Machine-learning estimates, not calculations

estimated r2SCAN+rVV10 predicts that Pm-3m NiAl(110) on Pnma LaLuO3(100) (remark: this method failed a lab check: work of separation) has a work of separation of 1.6 J/m². estimated r2SCAN+rVV10 predicts that scheelite CaWO4(112)/rhombohedral YOF(01-12) has a work of separation of 1.12 J/m². estimated r2SCAN+rVV10 predicts that I41md TaP(001) on Pm-3m LiTl(110) has a work of separation of 2.63 J/m². estimated r2SCAN+rVV10 predicts that cubic Ir(110)/rhombohedral Ca2PI(0001) (remark: this method failed a lab check: work of separation) has a work of separation of 0.66 J/m². estimated r2SCAN+rVV10 gives P41212 TeO2(110) on P-3m1 Er2O2Se(0001) a work of separation of 0.78 J/m². estimated r2SCAN+rVV10 predicts that rhombohedral LaCuO3(01-12)/cubic LuS(100) has a work of separation of 6.56 J/m². estimated r2SCAN+rVV10 predicts that a Sb(0001)/CaZrO3(001) stack (remark: this method failed a lab check: a work of adhesion's change between two substrates) has a work of separation of 0.36 J/m². estimated r2SCAN+rVV10 predicts that kesterite Cu2ZnSnS4(001)/cubic YN(100) has a work of separation of 1.25 J/m². estimated r2SCAN+rVV10 gives NaTl-type LiGa(111)/bcc Na(111) a work of separation of 0.72 J/m². estimated r2SCAN+rVV10 predicts that hexagonal YCu5(10-10)/rhombohedral LiPb(10-11) has a work of separation of 1.79 J/m². estimated r2SCAN+rVV10 predicts that cubic SrPd2(100)/orthorhombic Cr3C2(001) has a work of separation of 2.93 J/m². estimated r2SCAN+rVV10 predicts that spinel Mg2GeO4(111)/hexagonal AgCoO2(0001) has a work of separation of 1.91 J/m². estimated r2SCAN+rVV10 gives a Ba(110)/TaSi2(0001) stack (remark: this method has passed no lab check, and failed one on pairs that react) a work of separation of 1.99 J/m². estimated r2SCAN+rVV10 predicts that delafossite PtCoO2(01-12)/cubic AlP(110) (remark: this method failed a lab check: work of separation) has a work of separation of 1.47 J/m². estimated r2SCAN+rVV10 gives Pa-3 PdSb2(100) on Pm-3m SrTl(100) a work of separation of 1.64 J/m². estimated r2SCAN+rVV10 predicts that Pm-3m YZn(100) on F-43m AlAs(100) (remark: this method failed a lab check: work of separation) has a work of separation of 2.81 J/m². estimated r2SCAN+rVV10 gives α-V3S(110)/orthorhombic Nb2B3(010) a work of separation of 4.75 J/m². estimated r2SCAN+rVV10 predicts that trigonal Pr2O2S(0001)/tetragonal PbTiO3(100) has a work of separation of 1.35 J/m². estimated r2SCAN+rVV10 predicts that Imma NiFe2O4(100) [spinel (110)] on Immm RbO(001) has a work of separation of 0.7 J/m². estimated r2SCAN+rVV10 gives tetragonal Zr2Si(101)/hexagonal MoC(10-10) a work of separation of 3.91 J/m². estimated r2SCAN+rVV10 predicts that a La(111)/MgCO3(10−14) stack (remark: this method failed a lab check: a work of adhesion's change between two substrates) has a work of separation of 0.63 J/m². estimated r2SCAN+rVV10 gives monoclinic Ta6S(001)/hexagonal Nb4AlC3(0001) a work of separation of 4.19 J/m². estimated r2SCAN+rVV10 predicts that P6422 TaSi2(10-11) on Cmcm ZrSi(010) has a work of separation of 2.88 J/m². estimated r2SCAN+rVV10 gives monoclinic MgWO4(010)/orthorhombic Sr2Ge(100) a work of separation of 0.91 J/m².